# A fitted model's guesses for materials that may not exist

When the In0.3125Ga0.6875As/In0.125Al0.875As0.25Sb0.75 interface, strained to InP (110) is calculated with ML-HSE06+SOC (remark: this method failed a lab check), the conduction band offset of In0.125Al0.875As0.25Sb0.75 with respect to In0.3125Ga0.6875As is 0.78 eV.

When Ce4ThO10 [Immm, #71] is calculated with ML-DFT-HSE06, the estimated electronic band gap is 3.40 eV.